{"formula": "Nd3S2Cl5", "sg": "P4/mmm", "xc": "ML-r²SCAN+rVV10", "effective mass of electrons [m_0]": 0.87}
{"formula": "film of hexagonal samarium (0001) on CdSb-type zinc monoarsenide (001), lattice match 3", "xc": "ML-r²SCAN+rVV10 with HSE06 band edges", "remark": "this method failed a lab check; 4f levels left out", "n-type Schottky barrier [eV]": 0.60}